# Values estimated by a neural network for materials that may not exist (not calculations)

Within ML-r²SCAN+U, CuMnFeBr6 (space group P42nm) is found to have a vibrational Helmholtz free energy at 200 K of -12.9 meV per atom.

Within ML-r2SCAN, Zr5Sb3P (space group P63/mcm) is found to have a vibrational Helmholtz free energy at 200 K of 5.9 meV per atom.

Within ML-r²SCAN+U, Sr2Ca3Mn2In2MoO14 (space group P1) is found to have a vibrational Helmholtz free energy at 200 K of 46.3 meV per atom.

Pb2S3 (space group Pnma) was studied in ML-r²SCAN+rVV10, where its vibrational Helmholtz free energy at 200 K equals -3.6 meV per atom.

Within ML-r²SCAN+rVV10, Sr2CaAl6Te6Se6 (space group P321) is found to have a vibrational Helmholtz free energy at 200 K of 1.5 meV per atom.

Mg2MnS3 (space group P63mc) was studied in ML-r²SCAN+U, where its vibrational Helmholtz free energy at 200 K equals 26.0 meV per atom.

Within ML-r2SCAN, Ra2HoTaO6 (space group I4/m) is found to have a vibrational Helmholtz free energy at 200 K of 30.9 meV per atom.

TbBi2O4Cl (space group Pc) was studied in ML-r2SCAN, where its vibrational Helmholtz free energy at 200 K equals 27.9 meV per atom.

ZnAl4As4Te (space group R3m) was studied in ML-r2SCAN, where its vibrational Helmholtz free energy at 200 K equals 19.6 meV per atom.

Within ML-r2SCAN, Pt3CrO8 (space group P63mc) is found to have a vibrational Helmholtz free energy at 200 K of 68.8 meV per atom.

Mg2HgWN4 (space group I-42m) was studied in ML-r2SCAN, where its vibrational Helmholtz free energy at 200 K equals 57.7 meV per atom.

Within ML-r2SCAN, Li6Y3SiN4 (space group C2) is found to have a vibrational Helmholtz free energy at 200 K of 55.6 meV per atom.

NbAl2 (space group Fd-3m) was studied in ML-r2SCAN, where its vibrational Helmholtz free energy at 200 K equals 36.0 meV per atom.

Within ML-r²SCAN+U, NiMoO4 (space group C2/m) is found to have a vibrational Helmholtz free energy at 200 K of 63.1 meV per atom.

Ca3AlGe2 (space group Pnma) was studied in ML-r2SCAN, where its vibrational Helmholtz free energy at 200 K equals 6.5 meV per atom.

Within ML-r²SCAN+rVV10, Hg9Te6I2Br4 (space group I4/mmm) is found to have a vibrational Helmholtz free energy at 200 K of -40.4 meV per atom.

Within ML-r²SCAN+rVV10, Ta2S (space group P4/nmm) is found to have a vibrational Helmholtz free energy at 200 K of 13.1 meV per atom.

Au2InS3 (space group Cc) was studied in ML-r²SCAN+rVV10, where its vibrational Helmholtz free energy at 200 K equals -2.1 meV per atom.

Within ML-r2SCAN, SrH2 (space group Pnma) is found to have a vibrational Helmholtz free energy at 200 K of 96.4 meV per atom.

Within ML-r2SCAN, MoFeIr2 (space group I4/mmm) is found to have a vibrational Helmholtz free energy at 200 K of 7.8 meV per atom.

PtF4 (space group P2/c) was studied in ML-r²SCAN+rVV10, where its vibrational Helmholtz free energy at 200 K equals 44.9 meV per atom.

Within ML-r²SCAN+rVV10, ordered Hg0.2Cd0.8S (space group R3m) is found to have a vibrational Helmholtz free energy at 200 K of -1.3 meV per atom.

Within ML-r2SCAN, Y2MgRhO6 (space group R3) is found to have a vibrational Helmholtz free energy at 200 K of 54.6 meV per atom.

Within ML-r2SCAN, Sc4Ti3O12 (space group P1) is found to have a vibrational Helmholtz free energy at 200 K of 63.5 meV per atom.

La4FeOS6 (space group Cm) was studied in ML-r2SCAN, where its vibrational Helmholtz free energy at 200 K equals 10.9 meV per atom.

MgBeSeS (space group C2/c) was studied in ML-r2SCAN, where its vibrational Helmholtz free energy at 200 K equals 38.2 meV per atom.

LuYO2(O2) (space group Cm) was studied in ML-r2SCAN, where its vibrational Helmholtz free energy at 200 K equals 53.6 meV per atom.

Li3Er7Ni7Bi7P11 (space group Pmm2) was studied in ML-r2SCAN, where its vibrational Helmholtz free energy at 200 K equals 10.1 meV per atom.

YGe2BiTe3O2 (space group P63/m) was studied in ML-r²SCAN+rVV10, where its vibrational Helmholtz free energy at 200 K equals 0.6 meV per atom.

Within ML-r2SCAN, Cs2CdF4 (space group I4/mmm) is found to have a vibrational Helmholtz free energy at 200 K of -2.1 meV per atom.

Within ML-r2SCAN, MgSiP2 (space group I-42d) is found to have a vibrational Helmholtz free energy at 200 K of 43.4 meV per atom.

Within ML-r²SCAN+rVV10, AgMg2AlSe4 (space group I-42m) is found to have a vibrational Helmholtz free energy at 200 K of 7.0 meV per atom.